This document contains no calculations or measurements, only machine-learned estimates of what each named method would give. Some random noise has been added.

For In(101) in contact with zircon-type HfSiO4(101) across an interface containing F at an areal density of 4.0 nm^-2 (remark: this method failed a lab check: a work of adhesion's change between two substrates), the interfacial work of separation (both surfaces relaxed, impurity retained by the one that binds it more strongly) at the ML-predicted r2SCAN+rVV10 level of theory is 1.6 J/m².
Here the work of separation (relaxed separated slabs minus the joined interface, per unit area, with the impurity on its preferred side) for the Au(111)/Sr-ended SrHfO3(101) (orthorhombic perovskite structure) boundary decorated with O impurities at 1.2e15 cm⁻² (remark: this method failed a lab check: a work of adhesion's change between two substrates) is given by ML-predicted r2SCAN+rVV10 as 1.44 J/m2.
The ML-predicted r2SCAN+rVV10 value of the relaxed separation energy per unit area for the Ru(0001)/B-type pentoxide-type Nb2O5(111) junction incorporating P at a coverage of 1/4 ML (remark: this method failed a lab check: a work of adhesion's change between two substrates) is 0.5 J/m2.
Using ML-predicted r2SCAN+rVV10, we find that the separation energy per unit area (after relaxation, impurity kept on the side that minimizes the energy) for a film of CuZn(110) on TaN(001) (rock salt structure) with 0.70 ML of Al at the interface (remark: this method has passed no lab check, and failed one on pairs that react) is about 2.5 J/m2.
Result for Na(110) bonded to B-ended aluminium diboride-type ZrB2(0001) with N at a coverage of 0.50 ML in between (remark: this method has passed no lab check, and failed one on pairs that react), ML-predicted r2SCAN+rVV10 level, relaxed work of separation: 1.64 J/m2.
The work of separation after relaxation obtained with ML-predicted r2SCAN for W(110) on YF3(001) (β-YF3 structure) with 9.2 P atoms per square nanometre trapped beneath the film (remark: not checked against measurements) is 0.3 J/m².
The ML-predicted r2SCAN+rVV10 value of the work of separation after relaxation for Si-ended CoSi(111) (FeSi structure) coated with W(110), with an amount of C equivalent to 0.93 ML at the boundary (remark: this method has passed no lab check, and failed one on pairs that react) is about 2.8 J/m².
For an overlayer of Cu3Au(111) on Co-ended FeSi-type CoSi(111) with 6.0e14 Cl atoms per square centimetre at the buried interface (remark: this method has passed no lab check, and failed one on pairs that react), the ML-predicted r2SCAN+rVV10 work of separation after relaxation is about 0.7 J/m².
For Ag(111) on TaN-ended ε-Fe2N-type Ta2N(11-21) with 11.8 atoms/nm² of S between them (remark: this method has passed no lab check, and failed one on pairs that react), the interfacial work of separation at the ML-predicted r2SCAN+rVV10 level of theory is 0.8 J/m2.
The ML-predicted r2SCAN relaxed film-substrate work of separation for the Cd(0001)/matlockite-type LaOBr(001) junction incorporating an amount of C equivalent to 0.62 ML (remark: not checked against measurements) is 0.2 J/m².
This section concerns a layer of In(101) on a substrate of V-ended aluminium diboride-type VB2(0001) with 1.3e15 atoms/cm² of H sandwiched between them (remark: not checked against measurements), whose relaxed separation energy per unit area in ML-predicted r2SCAN is about 0.7 J/m2.
Going by ML-predicted r2SCAN+rVV10, the work of separation after relaxation for the Ag(111)/rutile-type GeO2(101) junction incorporating 14.1 atoms of H per square nanometre (remark: this method failed a lab check: a work of adhesion's change between two substrates) should be about 0.8 J/m².
